# ML estimates for real and hypothetical materials (not simulated directly)

[ML-r2SCAN+rVV10] SrPb3S4 (R-3m, no. 166): static k value = 84
[ML-r2SCAN+rVV10] BL SiI (remark: this method failed a lab check): energy per unit area required to separate the layers = 0.207 J m-2